Approximate values from a learned model for real and hypothetical materials:

Crystal & Functional & Remark & Mean bond length [Å] \\
\hline
amorphous tellurium indium oxide (Te$_{0.6}$In$_{0.4}$O$_{1.8}$) & ML-r2SCAN+rVV10 & a learned potential made the glass & 2.065 \\
amorphous Ni65B20Mo15 & ML-DFT (r2SCAN) & a learned potential made the glass & 2.435 \\
a-Nb-Si-O (cation ratio Nb:Si = 84:16) & ML-r2SCAN+rVV10 & a learned potential made the glass & 1.905 \\
amorphous Al73La22Y5 oxide & ML-r2SCAN+rVV10 & a learned potential made the glass & 2.050 \\
a-H-N-C-Se (18 at.% N, 17 at.% C and 14 at.% Se, balance H, 2.054 g/cc) & ML-r2SCAN+rVV10 & a learned potential made the glass & 1.812 \\
a-Ni-B-P (37 at.% B and 20 at.% P, balance Ni) & ML-DFT (r2SCAN) & a learned potential made the glass & 2.252 \\
amorphous lanthanum phosphorus zirconium aluminum oxide (La$_{0.54}$P$_{0.23}$Zr$_{0.17}$Al$_{0.06}$O$_{1.815}$) & ML-r2SCAN+rVV10 & a learned potential made the glass & 2.279 \\
amorphous Hf59Si34Al7 oxide & ML-r2SCAN+rVV10 & a learned potential made the glass & 1.961 \\
amorphous La82Hf18 oxynitride with 8% N & ML-r2SCAN+rVV10 & a learned potential made the glass & 2.405 \\
a-Zr-Bi-O (cation ratio Zr:Bi = 89:11) & ML-r2SCAN+rVV10 & a learned potential made the glass & 2.153 \\
amorphous tantalum tellurium aluminum oxide (Ta$_{0.48}$Te$_{0.28}$Al$_{0.24}$O$_{2.12}$) & ML-r2SCAN+rVV10 & a learned potential made the glass & 1.912 \\
amorphous tellurium zirconium lanthanum oxide (Te$_{0.42}$Zr$_{0.41}$La$_{0.17}$O$_{1.915}$) & ML-r2SCAN+rVV10 & a learned potential made the glass & 2.162 \\
amorphous Ge91Mg9 oxide & ML-r2SCAN+rVV10 & a learned potential made the glass & 1.784 \\
a-Nb-Si-H-N (34 at.% Si, 15 at.% H and 13 at.% N, balance Nb, 2.162 g/cc) & ML-r2SCAN+rVV10 & a learned potential made the glass & 2.202 \\
Ni-Hf-Mo metallic glass (9 at.% Hf and 5 at.% Mo, balance Ni) & ML-DFT (r2SCAN) & a learned potential made the glass & 2.537 \\
amorphous Zr56Ba25Sn19 oxide & ML-r2SCAN+rVV10 & a learned potential made the glass & 2.310 \\